Estimates from a network trained on simulations for materials that may not exist:

amorphous Si28Ge21Se51 | ML-r2SCAN+D3 (remark: a learned potential made the glass) | estimated gap without tail states: 1.72 eV